Predictions of a model fitted to DFT (not first-principles results):

ML-r2SCAN with HSE06's shift run on non-crystalline 36.1Al2O3-40.8HfO2-23.1SiO2 (mol%) (remark: a learned potential made the glass; this method failed a lab check) finished: predicted Tauc-plot optical bandgap = 6.0 eV
ML-r2SCAN with HSE06's shift run on non-crystalline 59.9HfO2-11.4Al2O3-20.4ZrO2-8.4Ta2O5 (mol%) (remark: a learned potential made the glass; this method failed a lab check) finished: predicted Tauc-plot optical bandgap = 5.1 eV
ML-r2SCAN with HSE06's shift run on non-crystalline 50SiO2-42ZrO2-8PbO (mol%) (remark: a learned potential made the glass; this method failed a lab check) finished: predicted Tauc-plot optical bandgap = 5.3 eV
ML-r2SCAN with HSE06's shift run on non-crystalline Sb43As13Ge44 (remark: a learned potential made the glass; this method failed a lab check) finished: predicted Tauc-plot optical bandgap = 0.3 eV
ML-r2SCAN with HSE06's shift run on non-crystalline 25.4Lu2O3-50.7TiO2-23.9Al2O3 (mol%) (remark: a learned potential made the glass; this method failed a lab check) finished: predicted Tauc-plot optical bandgap = 4.4 eV
ML-r2SCAN with HSE06's shift run on amorphous Hf39Al31B22Zr8 oxide (remark: a learned potential made the glass; this method failed a lab check) finished: predicted Tauc-plot optical bandgap = 5.6 eV
ML-r2SCAN with HSE06's shift run on non-crystalline Sn10Se36Ga54 (remark: a learned potential made the glass; this method failed a lab check) finished: predicted Tauc-plot optical bandgap = 0.8 eV
ML-r2SCAN with HSE06's shift run on non-crystalline 49.1PbO-22.7Al2O3-28.2HfO2 (mol%) (remark: a learned potential made the glass; this method failed a lab check) finished: predicted Tauc-plot optical bandgap = 3.4 eV
ML-r2SCAN with HSE06's shift run on non-crystalline 47.3SiO2-18.3Al2O3-34.3ZrO2 (mol%) (remark: a learned potential made the glass; this method failed a lab check) finished: predicted Tauc-plot optical bandgap = 5.6 eV
ML-r2SCAN with HSE06's shift run on amorphous Zn58W21Ge21 oxide (remark: a learned potential made the glass; this method failed a lab check) finished: predicted Tauc-plot optical bandgap = 4.0 eV
ML-r2SCAN with HSE06's shift run on non-crystalline 32.3Al2O3-46.2TiO2-21.5La2O3 (mol%) (remark: a learned potential made the glass; this method failed a lab check) finished: predicted Tauc-plot optical bandgap = 4.6 eV
ML-r2SCAN with HSE06's shift run on amorphous Ta75Li25 oxide (remark: a learned potential made the glass; this method failed a lab check) finished: predicted Tauc-plot optical bandgap = 4.7 eV
ML-r2SCAN with HSE06's shift run on amorphous La55Si41Al4 oxide (remark: a learned potential made the glass; this method failed a lab check) finished: predicted Tauc-plot optical bandgap = 6.1 eV
ML-r2SCAN with HSE06's shift run on non-crystalline 47.4TiO2-37HfO2-15.6Al2O3 (mol%) (remark: a learned potential made the glass; this method failed a lab check) finished: predicted Tauc-plot optical bandgap = 4.2 eV
ML-r2SCAN with HSE06's shift run on amorphous Co54Ge27Nb19 oxide (remark: a learned potential made the glass; this method failed a lab check) finished: predicted Tauc-plot optical bandgap = 4.2 eV
ML-r2SCAN with HSE06's shift run on non-crystalline Si0.56Ca0.3B0.09Ti0.05O1.352N0.202 (remark: a learned potential made the glass; this method failed a lab check) finished: predicted Tauc-plot optical bandgap = 4.5 eV
ML-r2SCAN with HSE06's shift run on amorphous Fe92Ge8 oxynitride with 5% N (remark: a learned potential made the glass; this method failed a lab check) finished: predicted Tauc-plot optical bandgap = 3.7 eV
ML-r2SCAN with HSE06's shift run on non-crystalline Si0.59La0.41O1.197N0.399 (remark: a learned potential made the glass; this method failed a lab check) finished: predicted Tauc-plot optical bandgap = 4.7 eV
ML-r2SCAN with HSE06's shift run on non-crystalline Zn32S68 (remark: a learned potential made the glass; this method failed a lab check) finished: predicted Tauc-plot optical bandgap = 2.5 eV
ML-r2SCAN with HSE06's shift run on non-crystalline 50.4Al2O3-26.5B2O3-23SiO2 (mol%) (remark: a learned potential made the glass; this method failed a lab check) finished: predicted Tauc-plot optical bandgap = 6.4 eV
ML-r2SCAN with HSE06's shift run on non-crystalline Ge22Ta50Se28 (remark: a learned potential made the glass; this method failed a lab check) finished: predicted Tauc-plot optical bandgap = 2.3 eV
ML-r2SCAN with HSE06's shift run on non-crystalline 38.6B2O3-31.4ZnO-25.7SiO2-4.3P2O5 (mol%) (remark: a learned potential made the glass; this method failed a lab check) finished: predicted Tauc-plot optical bandgap = 5.7 eV
ML-r2SCAN with HSE06's shift run on non-crystalline La0.51Al0.25Ta0.24O0.963N0.518 (remark: a learned potential made the glass; this method failed a lab check) finished: predicted Tauc-plot optical bandgap = 3.6 eV
ML-r2SCAN with HSE06's shift run on non-crystalline Hf0.8Ge0.11Bi0.09O0.998N0.638 (remark: a learned potential made the glass; this method failed a lab check) finished: predicted Tauc-plot optical bandgap = 3.3 eV